The following values are all machine-learning estimates of the named functional's results, rather than calculations or measurements. Some random noise has been added.

In the case of an interface holding an amount of O equivalent to 0.58 ML between chromium(110) and vanadium nitride (110) (remark: this method has passed no lab check, and failed one on pairs that react), the relaxed work of separation (cost per unit area of detaching the film, with the impurity on the more favourable face) from estimated r²SCAN+rVV10 is about 1.76 J m-2.
This section concerns CuZn(110) on tantalum disilicide (11-21) with 6.9 atoms of Mg per square nanometre where the two meet (remark: this method has passed no lab check, and failed one on pairs that react), whose relaxed work of separation in estimated r²SCAN+rVV10 is 2.2 J m-2.
System: a layer of copper(001) on a substrate of N-terminated tungsten carbide-type tantalum nitride (10-12) with 2.2 O atoms per square nanometre sandwiched between them (remark: not checked against measurements); functional: estimated r2SCAN meta-GGA; interfacial work of separation: about 1.5 J m-2.
Entry for the interface between CuAu(101) and zinc fluoride (110) containing Cl at 2/3 monolayer coverage (remark: this method failed a lab check: a work of adhesion's change between two substrates): estimated r²SCAN+rVV10 relaxed adhesion energy (work per area to split the interface, minimized over which surface keeps the impurity) = about 0.4 J m-2.
The estimated r²SCAN+rVV10 functional places the relaxed work of separation (impurity left on the energetically preferred surface) for the gold(001)-on-vanadium monoboride (111) interface carrying a sheet density of 1.1e15 S atoms per cm² (remark: this method has passed no lab check, and failed one on pairs that react) at about 0.9 J m-2.
With the estimated r2SCAN meta-GGA functional, the work of adhesion (energy per area to part the interface into relaxed surfaces, leaving the impurity where the energy is lower) for an overlayer of copper(111) on molybdenum trioxide (100) with S at an areal density of 4.6 nm^-2 at the buried interface (remark: not checked against measurements) works out to 0.1 J m-2.
The entry for the Cu3Au(111)/C49-type titanium disilicide (111) stack with 2.2 atoms of Mn per square nanometre between the layers (remark: not checked against measurements) records the estimated r2SCAN meta-GGA relaxed film-substrate work of separation as 2.3 J m-2.
Estimated r2SCAN meta-GGA | gold(001) on sodium chloride (001) with 11.6 atoms of O per square nanometre trapped beneath the film (remark: not checked against measurements) | work of separation (relaxed, with the impurity staying on whichever surface gives the lower energy) | 0.1 J m-2
Evaluating the relaxed film-substrate work of separation for molybdenum(110)/Sr-terminated strontium zirconate (101) with S at an areal density of 3.0 nm^-2 between film and substrate (remark: not checked against measurements) with estimated r2SCAN meta-GGA gives 0.22 J m-2.
For the iridium(001)-on-yttrium orthovanadate (100) interface carrying Cl at a coverage of 3/4 ML (remark: not checked against measurements), estimated r2SCAN meta-GGA gives the relaxed separation energy per unit area as 0.1 J m-2.
Within the estimated r²SCAN+rVV10 approximation, the work of adhesion (energy per area to part the interface into relaxed surfaces, leaving the impurity where the energy is lower) for the antimony(0001)/Re-terminated rhenium diboride (0001) interface with 1.0e15 Cl atoms per square centimetre (remark: this method has passed no lab check, and failed one on pairs that react) takes the value about 0.28 J m-2.
Estimated r2SCAN meta-GGA | the iridium(111)/strontium orthotitanate (001) stack with F at 6.0 atoms per nm² between the layers (remark: not checked against measurements) | relaxed separation energy per unit area | about 1.25 J m-2
